Output of a DFT surrogate for materials that may not exist

ML-DFT (r2SCAN) run on Sr7NiPt2O12 (C2), neutral vacant O site, O-rich finished: change of net moment = 0.0 μB
ML-DFT (r2SCAN) run on ordered Sr0.5Ca0.5Si (Amm2) finished: daylight through a 10 nm film = 35 %
ML-DFT (r2SCAN) run on NH4N5 (Pcca) finished: highest phonon frequency = 3768 cm-1
ML-DFT (r2SCAN) run on Sr4Ca2Sc2Ga8Pd3 (Cmmm) finished: states at Fermi level = 0.50 per eV per atom
ML-r2SCAN+rVV10 with HSE06 band edges run on Ba3Si2As4 (C2/c), Se-for-As substitution, growth conditions giving the lowest defect formation energy (remark: further charges may be stable) finished: formation energy with Fermi level at valence band top (charge 0) = 1.2 eV
ML-DFT (r2SCAN) run on Ba2PdGa4Si3 (P-4m2) finished: wavelength (dip in reflectance) = 555 nm
ML-DFT (r2SCAN) run on Y3Au2Si4 (C2/m) finished: interband ε2 (2 eV) = 18
ML-DFT (r2SCAN) run on AuMgO2F (P4mm) finished: r2SCAN gap without the coupling = 1.5 eV
ML-DFT (r2SCAN) run on CaY2Zn2 (Cmcm) finished: absorption of a small sphere in water (700 to 1350 nm) = 7.1 μm²/μm³
ML-r2SCAN+rVV10 run on cubic GaSb(110) covered by cubic ScPt(111) finished: interface dipole = -0.5 eV
ML-DFT (r2SCAN) run on Rb2GeTe3Pb (Pnma) finished: r2SCAN gap without the coupling = 1.3 eV
ML-DFT (r2SCAN) run on Ni2Ti2Rh3 (Pbam) finished: mean interband ε2 from 800 to 2500 nm = 43